Learned estimates of DFT results for materials that may not exist

SbS$_{2}$Cl$_{2}$ (space group C2/m), hydrogen interstitial (H$_{\mathrm{i}}$); an ML model of the study of a defect (r2SCAN+rVV10, against HSE06's band edges) (remark: further charges may be stable); defect formation energy (DFE) with E$_{F}$ at the center of the band gap, under defect-favoring growth conditions 1.0 eV
SrTaCr$_{12}$Cu$_{2}$As$_{12}$ (space group R3m); ML-HSE06; predicted E$_{gap}$ 0.0 eV
amorphous (Zr$_{0.74}$Si$_{0.26}$)O$_{2}$; ML-r²SCAN (remark: a learned potential made the glass); total dielectric constant (electronic + ionic) 17
intermetallic LaMg$_{3}$Al$_{11}$Ni$_{2}$ (space group P31m); ML-PBEsol + SOC; ρ(300 K) 26 μΩ cm
amorphous S-Ge-W (22 at.% Ge and 22 at.% W, balance S); ML-r2SCAN+rVV10 (remark: a learned potential made the glass); material density 5.1 g cm⁻³
Ta2Ga2SnIr3W (space group P-62m); ML-r²SCAN; ω$_{p}$ 2.9 eV
amorphous Al-B-Ge-Y-O (cation ratio Al:B:Ge:Y = 84:6:6:4); ML-r2SCAN+rVV10 (remark: a learned potential made the glass); E-modulus 150 GPa
magnesium indium gallium fluoride Mg$_{8}$In$_{7}$GaF$_{40}$ (space group C2/c); ML-r²SCAN (remark: without LO-TO splitting); ω$_{max}$(Γ) 619 cm-1
AsVP$_{2}$O$_{7}$ (space group P2$_{1}$/c); ML-r2SCAN+U; predicted E$_{gap}$ 1.6 eV
SrAl$_{2}$S(BS$_{3}$)$_{2}$ (space group R32); ML-r²SCAN; high-frequency dielectric constant ε$_{∞}$ 3.8
K$_{2}$PtBr$_{6}$ (potassium hexabromoplatinate(IV)) (space group Fm$\bar{3}$m), (110) facet, from the bulk band edges; ML-HSE06; ionization energy 7.4 eV
amorphous Ni58Y35Ti7; ML-r²SCAN (remark: a learned potential made the glass); material density 6.5 g cm⁻³
intermetallic ErSc$_{2}$Al$_{4}$ (space group I4/mmm); ML-r²SCAN; incompressibility 81 GPa
intermetallic Sn$_{2}$Y (space group P6/mmm); ML-r2SCAN+rVV10; G-modulus 31 GPa
Sr2ZnO2(SeO4) (space group Pca21), O vacancy; ML-DD-RSH-CAM (remark: further charges may be stable); transition level ε(+1/0) measured from the VBM 3.1 eV
InAs$_{0.875}$Sb$_{0.125}$/In$_{0.5}$Ga$_{0.5}$Sb heterojunction, coherently strained to (001)-oriented GaSb; ML-HSE06 + SOC (remark: this method failed a lab check); valence band offset of InAs$_{0.875}$Sb$_{0.125}$ with respect to In$_{0.5}$Ga$_{0.5}$Sb -0.6 eV
monoclinic yttrium oxytungstate, neutral oxygen vacancy (V$_{\mathrm{O}}$), in the oxygen-rich limit; ML-r2SCAN+U; formation energy 5.7 eV
gadolinium indium oxide Gd$_{3}$InO$_{6}$ (space group Cmmm); ML-r²SCAN; m$_{h}$ 2.3 m₀
barium iridium oxide Ba$_{4}$Ir$_{2}$O$_{9}$ (space group P$\bar{3}$m1); ML-r²SCAN; incompressibility 103 GPa
amorphous Na47In29Co14Ga10 oxide; ML-r2SCAN+rVV10 (remark: a learned potential made the glass); material density 4.8 g cm⁻³
tetragonal ZnGeP$_{2}$ (100)/rhombohedral GaGeTe (0001) stack; ML-r2SCAN+rVV10 with HSE06 band edges; valence band offset of ZnGeP$_{2}$ with respect to GaGeTe -0.6 eV
hafnium titanium tin carbide HfTiSnC (space group P$\bar{3}$m1); ML-r²SCAN; heat of formation -0.8 eV per atom
β-Al$_{1.25}$Ga$_{0.75}$O$_{3}$/β-Al$_{1.5}$Ga$_{0.5}$O$_{3}$ heterojunction, coherently strained to (001)-oriented β-AlGaO$_{3}$; an ML model of a dielectric-dependent hybrid + SOC (remark: this method failed a lab check); valence band offset of β-Al$_{1.25}$Ga$_{0.75}$O$_{3}$ with respect to β-Al$_{1.5}$Ga$_{0.5}$O$_{3}$ 0.1 eV
TaNi$_{2}$Te$_{3}$ homobilayer; ML-r2SCAN+rVV10 (remark: this method failed a lab check); ideal work of separation 0.35 J/m²
Y$_{2}$Ge$_{2}$Se$_{7}$ (space group C2/m); ML-PBE0 (remark: without LO-TO splitting); ω$_{max}$(Γ) 311 cm-1
CsTlSiS$_{3}$ (space group C2/m); ML-r2SCAN+rVV10; m$_{h}$ 1.6 m₀
Pb2MoO4(SO4) (space group I-4), (112) surface; ML-r2SCAN+rVV10; surface formation energy 0.5 J/m²
orthorhombic RbO (001)/trigonal SiO$_{2}$ (10$\bar{1}$0) interface; ML-r2SCAN+rVV10 (remark: this method failed a lab check); work of separation W$_{sep}$ 0.6 J/m²
MgZrSb$_{2}$O$_{8}$ (space group P2), temperature: 300; ML-r²SCAN; Tr(κ$_{L}$)/3 of the isotopically pure material at 300 K (BTE, r2SCAN functional) 11 W m⁻¹ K⁻¹
Co$_{6}$GeSi (space group P1); ML-r²SCAN; heat of formation -0.1 eV per atom
La$_{3}$CSi (space group Cmmm); ML-r2SCAN+rVV10; ω$_{p}$ 2.4 eV
amorphous Ga68Ti18In14 oxide; ML-r2SCAN+rVV10 (remark: a learned potential made the glass); energy of formation ΔE$_{f}$ -2.2 eV per atom